Approximate values: calculated results with some random noise added.

With approximate HSE06, the migration barrier (in all three dimensions) for migration of the arsenic interstitial in zinc-blende CdTe (F-43m, q = +1) is about 0.91 eV.
Approximate HSE06 binding energy (positive if they attract) (between neutral defects) for Y on Al's site next to interstitial H in alpha-Al2O3 (R-3c): -0.1 eV.
Based on approximate HSE06, the binding energy (positive if they attract) (Fermi level at mid-gap) for an arsenic-for-tellurium substitution adjacent to a vacancy on the cadmium sublattice in sphalerite-type CdTe (remark: the host may rearrange around As_Te–v_Cd(-1); As_Te–v_Cd can rearrange into a lower defect) is estimated at about -0.31 eV.
The entry for R-3 La4Ti3O12(10-14) on Cmcm Ta3N5(110) records the approximate r2SCAN+rVV10 with HSE06 band edges valence offset (film less substrate) as about -2.19 eV.
If approximate r2SCAN is used for the hydrogen interstitial defect at the interface formed by Si0.5Ge0.5 on the (111) face of silicon (1.95×10¹⁴ cm⁻²) (remark: the alloy is an ordered stand-in), the resulting energy relative to the main interface site (as an interstitial, in the interior of Si0.5Ge0.5) is about 0.01 eV.
For migration of the tungsten interstitial in β-Ga2O3 (C2/m, q = +6) (remark: r2SCAN's barrier changed by +0.30 eV from the smaller supercell to the larger, so it may not be converged in the cell's size; The r2SCAN search in 90 sites also met a path whose top is at only about 1.7 eV), the migration barrier (along [0 1 0]) expected from approximate r2SCAN is 2.34 eV.
Checked the approximate r2SCAN migration barrier (in all three dimensions) for Ta migration by the interstitial mechanism in CdTe (F-43m, zinc-blende, charge +2, unpaired electrons: 3) (remark: The search reached its limit of time before it had tried every likely hop, so a lower path is likelier than usual; If the spin changes on the way, to 1 unpaired electrons, the barrier in r2SCAN could be as low as 0.87 eV) and got 0.41 eV.
At the approximate HSE06+SOC level, the electron barrier from the first layer into the second for the GaAs1−xPx (x = 0.5625)/InxGa1−xP (x = 0.1875) heterojunction on a (001) GaAs0.5625P0.4375 substrate is -0.2 eV.
The approximate HSE06 prediction for the metastable transition level below conduction band (+2/+1) of an aluminum-for-zirconium substitution adjacent to a nitrogen-for-oxygen substitution in HfZrO4 (Pc, modeled as an ordered alloy) is 3.75 eV.
In the case of a chlorine-for-oxygen substitution adjacent to a fluorine-for-oxygen substitution in corundum (Al2O3), the binding energy (positive if they attract) (Cl_O(+1) + F_O(-1) → Cl_O–F_O(0)) from approximate HSE06 is about 1.2 eV.
For the CdSe(10-10)–NiAs interface (remark: this method failed a lab check: a barrier's change between two contacts on one III–V crystal; this method failed a lab check: a barrier's change between two nitrides or other such compounds on Si or Ge), the approximate r2SCAN with HSE06 band edges electron barrier is about 0.2 eV.
